Estimates from a network trained on simulations for real and hypothetical materials (not calculations).

With ML-r2SCAN, we obtain for Y2Ni12P7 (P-6) an average linear thermal expansion coefficient at room temperature of 12.3 ppm/°C.
Calculations on Co2Pd3Th (Cmmm, orthorhombic) with ML-r²SCAN, quasi-harmonic to first order yield a r2SCAN-calculated average linear thermal expansivity at room temperature of 12.7 ppm/°C.
Calculations on Al3W2 (P-3m1, trigonal) with ML-r2SCAN yield an average linear thermal expansion coefficient at room temperature of 7.5 ppm/°C.
With ML-r2SCAN, we obtain for AgB6N6Zr2 (P4/mmm, tetragonal) an average linear thermal expansion coefficient at room temperature of 6.2 ppm/°C.